{"compound": "Mn3Ge", "space_group": "#194", "system": "manganese vacancy diffusion, path: the easiest", "method": "ML-r²SCAN on a learned potential's paths", "migration barrier [eV]": 0.77}
{"compound": "film of AuZn on zinc oxide (0001)", "method": "ML-r2SCAN", "interface energy [J/m²]": 0.76}
{"compound": "aluminum (111)/TiO2-ended strontium titanate (001) interface", "method": "ML-r²SCAN+rVV10", "remark": "this method failed a lab check", "work of separation [J/m²]": 1.32}
{"compound": "Ru3Si gate on amorphous hafnium oxide", "method": "ML-r2SCAN", "remark": "a learned potential made the glass; this method failed a lab check", "effective work function [eV]": 4.34}
{"compound": "titanium disilicide (021) [Cmcm] on a beryllium aluminate (101) substrate, coincidence cell 2", "method": "ML-r²SCAN+rVV10 with HSE06 band edges", "remark": "this method failed a lab check", "electron barrier [eV]": 3.81}
{"compound": "Eu2VO4(CO3)", "space_group": "P-1", "method": "ML-r2SCAN", "shear modulus [GPa]": 38.7}
{"compound": "Ag2CoZnCl4", "space_group": "#121", "method": "ML-r2SCAN", "electronic permittivity by r2SCAN": 4.07}
{"compound": "(111) RbZnGaSb2O8 surface", "space_group": "#84", "method": "ML-r2SCAN", "ionization energy [eV]": 5.79}